| Formula | Space group | Method | Transverse sound speed [km/s] |
|---|---|---|---|
| Ni5Au4 | P63/mcm | ML-r²SCAN | 1.78 |
| Zr2U3B6Te4Mo5 | Amm2 | ML-r²SCAN | 2.69 |
| BOF | Fddd | ML-r²SCAN | 2.82 |
| Ni2RhZn | Fm-3m | ML-r²SCAN | 2.64 |
| Pt3ZnCo2 | P4/mmm | ML-r²SCAN | 2.40 |
| PdCuZn6 | C2/m | ML-r²SCAN | 2.16 |
| La2AsO | Amm2 | ML-r²SCAN+rVV10 | 2.45 |
| CaNi2O4 | I41/amd | ML-r²SCAN+U+rVV10 | 2.77 |
| Na6MnTe4 | P63mc | ML-r²SCAN+rVV10 | 1.55 |
| KRbCr4FeAuSe16 | P-1 | ML-r²SCAN+U | 1.62 |
| Mg2Pd9Sb | P4/mmm | ML-r²SCAN | 2.07 |
| BaGeV2O8 | C2/m | ML-r²SCAN | 2.99 |
| Zr2HfIr4Si3 | P-4m2 | ML-r²SCAN | 2.43 |
| La2CuAgPd2 | P-6m2 | ML-r²SCAN+rVV10 | 1.46 |
| Ca2PtCu | P21/m | ML-r²SCAN | 2.11 |
| MgRh2Au3Si2 | P3m1 | ML-r²SCAN | 1.91 |
| YRhAgGe2 | P63mc | ML-r²SCAN | 2.13 |
| IrPTe | P213 | ML-r²SCAN | 3.32 |
| TiTe5 | Cmcm | ML-r²SCAN+rVV10 | 1.45 |
| Sr2NiSi3 | Fmmm | ML-r²SCAN | 3.53 |
| Ir2VIn | P4/mmm | ML-r²SCAN | 2.61 |
| AgNbO3 | R3m | ML-r²SCAN | 2.31 |
| potassium manganese chloride | Pnma | ML-r²SCAN+rVV10 | 2.37 |
| RuPd4Co5 | P4/mmm | ML-r²SCAN | 2.75 |